Estimated by a model fitted to DFT

Fd-3m LaNi2 (111)/Fm-3m NiSi2 (111) by ML-estimated r²SCAN+rVV10 => ideal work of separation (W_sep) 2.57 J/m^2
Cmcm NbB(001) on P6222 NbGe2(10-10) by ML-estimated r²SCAN+rVV10 => ideal work of separation (W_sep) 3.42 J/m^2
F-43m YNiBi (100)/P2_12_12_1 BeO2H2 (001) by ML-estimated r²SCAN+rVV10 => ideal work of separation (W_sep) 0.94 J/m^2
R-3m CaCN2(01-12) on P42/mnm ZnSb2O6(101) by ML-estimated r²SCAN+rVV10 => ideal work of separation (W_sep) 1.12 J/m^2
Immm Li2PdO2 (011)/P4/mbm RbAlF4 (100) by ML-estimated r²SCAN+rVV10 => ideal work of separation (W_sep) 0.59 J/m^2
Pnma Cr3C2 (101)/I-42d ZnSnP2 (101) by ML-estimated r²SCAN+rVV10 (remark: this method failed a lab check: work of separation) => ideal work of separation (W_sep) 2.54 J/m^2
I4/mcm Zr2Si (001)/Pnma Ca3AsN (100) by ML-estimated r²SCAN+rVV10 (remark: this method failed a lab check: work of separation) => ideal work of separation (W_sep) 1.3 J/m^2
Pnnm Ti2Se (010)/P6_3mc InN (10-10) by ML-estimated r²SCAN+rVV10 (remark: this method failed a lab check: work of separation) => ideal work of separation (W_sep) 2.93 J/m^2
Cmcm BaZnOS (110)/Fd-3m Mg2GeO4 (111) by ML-estimated r²SCAN+rVV10 => ideal work of separation (W_sep) 1.89 J/m^2
R-3c LaCuO3(10-14) on Fm-3m Au(111) by ML-estimated r²SCAN+rVV10 => ideal work of separation (W_sep) 1.28 J/m^2
Ce (111) in contact with VC (001) (rock salt structure) by ML-estimated r²SCAN+rVV10 (remark: this method has passed no lab check, and failed one on pairs that react) => separation work 2.94 J/m^2
Cmmm Ta5B6 (111)/F-43m GaP (110) by ML-estimated r²SCAN+rVV10 (remark: this method failed a lab check: work of separation) => ideal work of separation (W_sep) 2.02 J/m^2